Learned estimates of DFT results for possibly hypothetical materials (not calculations):

Calculations on CoFeV4O12 in P213 with ML-r2SCAN+U (remark: without LO-TO splitting) yield a highest zone-center phonon of 1003 cm-1.

With ML-DFT-r2SCAN, we obtain for K₂Rb₂ZrPo₄ in Pmmn, #59 (remark: without LO-TO splitting) a highest zone-center phonon of 204 cm-1.

With ML-r2SCAN+U, we obtain for BiPtCr₂O₈ in Cmmm, #65 (remark: without LO-TO splitting) a highest zone-center phonon of 712 cm-1.

With ML-r2SCAN+rVV10, we obtain for Hf3Te4 in C2/m (remark: without LO-TO splitting) a highest zone-center phonon of 192 cm-1.

With ML-DFT-r2SCAN, we obtain for LaAl₃(BO₃)₄ in C2/c, #15 (remark: without LO-TO splitting) a highest zone-center phonon of 1393 cm-1.

Calculations on In₃AsSe₂O in Pmn2₁, #31 with ML-r2SCAN+rVV10 (remark: without LO-TO splitting) yield a highest zone-center phonon of 503 cm-1.

Calculations on Y₄GaN₅ in P2/m, #10 with ML-DFT-r2SCAN (remark: without LO-TO splitting) yield a highest zone-center phonon of 687 cm-1.

Calculations on Rb₂CaPt₂(CN)₈ in P4/mmm, #123 with ML-DFT-r2SCAN (remark: without LO-TO splitting) yield a highest zone-center phonon of 2327 cm-1.

With ML-r2SCAN+U, we obtain for RaCuO₂ in P4₂/mmc, #131 (remark: without LO-TO splitting) a highest zone-center phonon of 518 cm-1.

With ML-r2SCAN+U, we obtain for K₃MnGaBi₂WO₁₀ in P2₁/c, #14 (remark: without LO-TO splitting) a highest zone-center phonon of 808 cm-1.

Calculations on Co₃Cu in Pm3̄m, #221 with ML-DFT-r2SCAN (remark: without LO-TO splitting) yield a highest zone-center phonon of 290 cm-1.

Calculations on Tl4ZnCd3O14 in Cm with ML-r2SCAN+U (remark: without LO-TO splitting) yield a highest zone-center phonon of 809 cm-1.